Estimated by a model fitted to DFT

We ran ML-estimated HSE06 on the nearest-neighbour configuration of Sc occupying one B site and B on the N sublattice in h-BN (space group P63/mmc) and found that its binding energy when E_F lies at the conduction band's bottom is 0.51 eV.
When the C_Al-Li_i pair in alpha-Al2O3 is calculated with ML-HSE06, the fixed-charge binding energy for C_Al(-1) + Li_i(+1) → C_Al–Li_i(0) is 1.64 eV.
When Cu on the Zn site beside Be in place of one Zn atom in wurtzite ZnO is calculated with ML-estimated HSE06, the neutral binding energy is 0.12 eV.
When the nearest-neighbour pair of an interstitial Li atom and a single Ni interstitial in rock-salt MgO is calculated with ML-HSE06, the pair binding energy at total charge +3 is -0.72 eV.
We ran surrogate HSE06 on the Ge_Ga-Ga_i complex in beta-Ga2O3 (space group C2/m) and found that its binding energy with the Fermi level at mid-gap is -1.07 eV.
When a nearest-neighbor pair of interstitial Fe and substitutional P on the Si sublattice in 4H-SiC (space group P63mc) is calculated with estimated HSE06, the binding energy in the neutral charge state is 0.14 eV.
When aluminum on the gallium site paired with molybdenum on the gallium site in wurtzite GaN is calculated with ML-predicted HSE06, the binding energy (positive if they attract) (Al_Ga(0) + Mo_Ga(0) → Al_Ga–Mo_Ga(0)) is 0.02 eV.
When a nearest-neighbor pair of substitutional copper on the hafnium sublattice and copper substituting for hafnium in monoclinic HfO2 (space group P21/c) is calculated with surrogate HSE06, the binding energy of the -6 complex is -1.28 eV.
When the 1NN complex of Si occupying one Zn site with one Te atom in place of a host O atom in InGaZnO4 (space group P2/m) (an ordered alloy) is calculated with ML-estimated HSE06, the binding energy of the pair in charge state +6 is -2.01 eV.
When the first-neighbour pair formed by the In_Sn substitutional defect and the Ca_Sn substitutional defect in rutile SnO2 (space group P42/mnm) is calculated with ML-HSE06, the pair binding energy for a Fermi level at the conduction band's bottom is -0.85 eV.
When the Nb_Mo-Nb_Mo complex in bulk 2H-MoS2 is calculated with ML-estimated HSE06, the binding energy (positive if they attract) (Nb_Mo(-1) + Nb_Mo(-1) → Nb_Mo–Nb_Mo(-2)) is -0.53 eV.
We ran ML-estimated HSE06 on the nearest-neighbour configuration of a single Ge atom replacing Zr and the O interstitial in Hf0.5Zr0.5O2 in hafnia's polar orthorhombic form, with Hf and Zr in alternate (001) planes and found that its E_B (neutral) is 0.52 eV.